crystal & space group & case & functional & remark & result \\
\hline
tetragonal Rb$_2$CaI$_2$Br$_2$ & I4/mmm & - & ML-r2SCAN+rVV10 & - & mean electron mass 0.38 electron masses \\
rhombohedral Zn$_2$CdInSb$_3$O$_{12}$ & R3 & - & ML-HSE06 & - & electronic permittivity 4.02 \\
trigonal Ce$_3$ScAl$_5$Si$_8$ & P-3m1 & - & ML-r²SCAN & - & plasma frequency 2.77 eV \\
rhombohedral SnInO$_3$ & R-3 & interchange of one Sn atom and one In atom, charge: 0 & ML-r2SCAN+U & - & energy to exchange two nearby atoms 0.42 eV \\
a-Li$_{0.77}$Ge$_{0.19}$Ga$_{0.04}$O$_{0.825}$ & - & - & ML-r²SCAN & a learned potential made the glass & static dielectric constant 8.8 \\
Pt2Ge on ZnO(0001) & - & - & ML-r2SCAN with HSE06 band edges & this method failed a lab check & electron barrier 0.38 eV \\
amorphous W43N37H20 at 2.564 g/cm³ & - & - & ML-r²SCAN & a learned potential made the glass & static dielectric constant 14.8 \\
cubic Sr$_3$BiN & Pm-3m & hydrogen in an interstitial position (H$_{i}$) & ML-HSE06 & further charges may be stable & transition level above valence band (+1/0) 0.92 eV \\
CaHf$_{0.75}$Zr$_{0.25}$O$_3$/BaSnO$_3$ heterostructure, coherently strained to (001)-oriented PbZr$_{0.25}$Sn$_{0.75}$O$_3$ & - & - & an ML model of a dielectric-dependent hybrid with spin–orbit coupling & this method failed a lab check & hole barrier from the first layer into the second 0.18 eV \\
4H-SiC(000-1)–Pt$_2$Si interface & - & - & ML-r²SCAN & - & interface energy 1.35 J/m² \\
tetragonal Cs$_2$TlMg$_2$F$_7$ & I4/mmm & - & ML-r²SCAN & - & energy of formation -3.24 eV per atom \\
triclinic C$_9$H$_{10}$BrNO & P-1 & - & ML-r2SCAN+rVV10 & - & mean electron mass 5.2 electron masses \\
CaFe2O4-type SrY$_2$O$_4$(001)/rhombohedral InSe(0001) interface & - & - & ML-r2SCAN+rVV10 & this method failed a lab check & work of separation 0.35 J/m² \\
CdTe(110)–ScGa$_3$ interface & - & - & ML-r²SCAN & - & interface energy 0.35 J/m² \\
single-layer HfSe$_2$ in contact with Zr(0001) & - & - & ML-r2SCAN+rVV10 with HSE06 band edges & this method failed a lab check & electron barrier 0.23 eV \\
a-Ta$_{0.5}$Ga$_{0.47}$Y$_{0.03}$O$_2$ & - & - & ML-HSE06 & a learned potential made the glass & predicted gap with tail states 4.75 eV \\